{"formula": "amorphous SiO2–HfO2 dielectric stack incorporating a layer of Ba–Li–O with cation fractions of 50% Ba and 50% Li", "xc": "ML-r²SCAN", "remark": "a learned potential made the glass; this method failed a lab check; the HfO2 is largely crystalline", "Vth shift [V]": -1.199}
{"formula": "amorphous SiO2/HfO2 with an oxide layer of 75% P and 25% U", "xc": "ML-r²SCAN", "remark": "a learned potential made the glass; this method failed a lab check; the HfO2 is largely crystalline", "Vth shift [V]": -0.533}
{"formula": "amorphous SiO2–HfO2 dielectric stack incorporating a layer of Te–Ti–O with cation fractions of 75% Te and 25% Ti", "xc": "ML-r²SCAN", "remark": "a learned potential made the glass; this method failed a lab check; the HfO2 is largely crystalline", "Vth shift [V]": -0.784}
{"formula": "amorphous SiO2–HfO2 dielectric stack incorporating a layer of Sn–Ta–O with cation fractions of 75% Sn and 25% Ta", "xc": "ML-r²SCAN", "remark": "a learned potential made the glass; this method failed a lab check; the HfO2 is largely crystalline", "Vth shift [V]": -0.092}
{"formula": "amorphous SiO2/HfO2 with an oxide layer of 75% Pb and 25% Th", "xc": "ML-r²SCAN", "remark": "a learned potential made the glass; this method failed a lab check; the HfO2 is largely crystalline", "Vth shift [V]": -0.741}
{"formula": "amorphous SiO2/HfO2 with an oxide layer of 75% Sm and 25% Y", "xc": "ML-r²SCAN", "remark": "a learned potential made the glass; this method failed a lab check; the HfO2 is largely crystalline", "Vth shift [V]": -0.477}
{"formula": "amorphous SiO2/HfO2 with an oxide layer of 75% Ac and 25% Ti", "xc": "ML-r²SCAN", "remark": "a learned potential made the glass; this method failed a lab check; the HfO2 is largely crystalline", "Vth shift [V]": -0.493}
{"formula": "amorphous SiO2–HfO2 dielectric stack incorporating a layer of Zr–P–O with cation fractions of 75% Zr and 25% P", "xc": "ML-r²SCAN", "remark": "a learned potential made the glass; this method failed a lab check; the HfO2 is largely crystalline", "Vth shift [V]": -0.179}
{"formula": "amorphous SiO2–HfO2 dielectric stack incorporating a layer of Al–Ac–O with cation fractions of 75% Al and 25% Ac", "xc": "ML-r²SCAN", "remark": "a learned potential made the glass; this method failed a lab check; the HfO2 is largely crystalline", "Vth shift [V]": -0.141}
{"formula": "amorphous SiO2–HfO2 dielectric stack incorporating a layer of Ca–Sc–O with cation fractions of 75% Ca and 25% Sc", "xc": "ML-r²SCAN", "remark": "a learned potential made the glass; this method failed a lab check; the HfO2 is largely crystalline", "Vth shift [V]": -0.694}
{"formula": "amorphous SiO2–HfO2 dielectric stack incorporating a layer of W–Eu–O with cation fractions of 75% W and 25% Eu", "xc": "ML-r²SCAN", "remark": "a learned potential made the glass; this method failed a lab check; the HfO2 is largely crystalline", "Vth shift [V]": -0.247}
{"formula": "amorphous SiO2–HfO2 dielectric stack incorporating a layer of Al–Ti–O with cation fractions of 50% Al and 50% Ti", "xc": "ML-r²SCAN", "remark": "a learned potential made the glass; this method failed a lab check; the HfO2 is largely crystalline", "Vth shift [V]": 0.081}
{"formula": "amorphous SiO2–HfO2 dielectric stack incorporating a layer of Y–Eu–O with cation fractions of 75% Y and 25% Eu", "xc": "ML-r²SCAN", "remark": "a learned potential made the glass; this method failed a lab check; the HfO2 is largely crystalline", "Vth shift [V]": -0.406}
{"formula": "amorphous SiO2–HfO2 dielectric stack incorporating a layer of Sc–Ba–O with cation fractions of 75% Sc and 25% Ba", "xc": "ML-r²SCAN", "remark": "a learned potential made the glass; this method failed a lab check; the HfO2 is largely crystalline", "Vth shift [V]": -0.560}
{"formula": "(Ca,La)Ox-inserted amorphous SiO2/HfO2 at a cation dose of 10.9×10¹⁴ cm⁻² (50% Ca, 50% La)", "xc": "ML-r²SCAN", "remark": "a learned potential made the glass; this method failed a lab check; the HfO2 is largely crystalline", "Vth shift [V]": -0.789}
{"formula": "amorphous SiO2/HfO2 with an oxide layer of Sn, at 10.9×10¹⁴ cations/cm²", "xc": "ML-r²SCAN", "remark": "a learned potential made the glass; this method failed a lab check; the HfO2 is largely crystalline", "Vth shift [V]": -0.016}
{"formula": "amorphous SiO2–HfO2 dielectric stack incorporating a layer of Ge–Yb–O with cation fractions of 75% Ge and 25% Yb", "xc": "ML-r²SCAN", "remark": "a learned potential made the glass; this method failed a lab check; the HfO2 is largely crystalline", "Vth shift [V]": -0.090}
{"formula": "amorphous SiO2–HfO2 dielectric stack incorporating a layer of Cs–Nb–O with cation fractions of 75% Cs and 25% Nb", "xc": "ML-r²SCAN", "remark": "a learned potential made the glass; this method failed a lab check; the HfO2 is largely crystalline", "Vth shift [V]": -1.732}
{"formula": "amorphous SiO2–HfO2 dielectric stack incorporating a layer of V–Dy–O with cation fractions of 75% V and 25% Dy", "xc": "ML-r²SCAN", "remark": "a learned potential made the glass; this method failed a lab check; the HfO2 is largely crystalline", "Vth shift [V]": -0.215}
{"formula": "amorphous SiO2/HfO2 with an oxide layer of 75% Ba and 25% Tc", "xc": "ML-r²SCAN", "remark": "a learned potential made the glass; this method failed a lab check; the HfO2 is largely crystalline", "Vth shift [V]": -1.055}
{"formula": "amorphous SiO2–HfO2 dielectric stack incorporating a layer of Rb–Nb–O with cation fractions of 50% Rb and 50% Nb", "xc": "ML-r²SCAN", "remark": "a learned potential made the glass; this method failed a lab check; the HfO2 is largely crystalline", "Vth shift [V]": -1.219}
{"formula": "amorphous SiO2–HfO2 dielectric stack incorporating a layer of Ba–La–O with cation fractions of 75% Ba and 25% La", "xc": "ML-r²SCAN", "remark": "a learned potential made the glass; this method failed a lab check; the HfO2 is largely crystalline", "Vth shift [V]": -1.213}
{"formula": "amorphous SiO2–HfO2 dielectric stack incorporating a layer of B–Ho–O with cation fractions of 50% B and 50% Ho", "xc": "ML-r²SCAN", "remark": "a learned potential made the glass; this method failed a lab check; the HfO2 is largely crystalline", "Vth shift [V]": -0.237}
{"formula": "amorphous SiO2–HfO2 dielectric stack incorporating a layer of Lu–Bi–O with cation fractions of 75% Lu and 25% Bi", "xc": "ML-r²SCAN", "remark": "a learned potential made the glass; this method failed a lab check; the HfO2 is largely crystalline", "Vth shift [V]": -0.414}
{"formula": "amorphous SiO2–HfO2 dielectric stack incorporating a layer of Sr–Te–O with cation fractions of 75% Sr and 25% Te", "xc": "ML-r²SCAN", "remark": "a learned potential made the glass; this method failed a lab check; the HfO2 is largely crystalline", "Vth shift [V]": -1.024}
{"formula": "amorphous SiO2–HfO2 dielectric stack incorporating a layer of Sc–Th–O with cation fractions of 75% Sc and 25% Th", "xc": "ML-r²SCAN", "remark": "a learned potential made the glass; this method failed a lab check; the HfO2 is largely crystalline", "Vth shift [V]": -0.186}
{"formula": "amorphous SiO2/HfO2 with an oxide layer of Tb, at 3.6×10¹⁴ cations/cm²", "xc": "ML-r²SCAN", "remark": "a learned potential made the glass; this method failed a lab check; the HfO2 is largely crystalline", "Vth shift [V]": -0.410}
{"formula": "amorphous SiO2/HfO2 with an oxide layer of 75% Al and 25% Sn", "xc": "ML-r²SCAN", "remark": "a learned potential made the glass; this method failed a lab check; the HfO2 is largely crystalline", "Vth shift [V]": 0.088}
{"formula": "amorphous SiO2–HfO2 dielectric stack incorporating a layer of Li–Be–O with cation fractions of 75% Li and 25% Be", "xc": "ML-r²SCAN", "remark": "a learned potential made the glass; this method failed a lab check; the HfO2 is largely crystalline", "Vth shift [V]": -0.677}
{"formula": "amorphous SiO2–HfO2 dielectric stack incorporating a layer of Ho–Ba–O with cation fractions of 75% Ho and 25% Ba", "xc": "ML-r²SCAN", "remark": "a learned potential made the glass; this method failed a lab check; the HfO2 is largely crystalline", "Vth shift [V]": -0.663}
{"formula": "amorphous SiO2–HfO2 dielectric stack incorporating a layer of Sc–W–O with cation fractions of 75% Sc and 25% W", "xc": "ML-r²SCAN", "remark": "a learned potential made the glass; this method failed a lab check; the HfO2 is largely crystalline", "Vth shift [V]": -0.123}
{"formula": "amorphous SiO2–HfO2 dielectric stack incorporating a layer of Be–Pm–O with cation fractions of 75% Be and 25% Pm", "xc": "ML-r²SCAN", "remark": "a learned potential made the glass; this method failed a lab check; the HfO2 is largely crystalline", "Vth shift [V]": -0.128}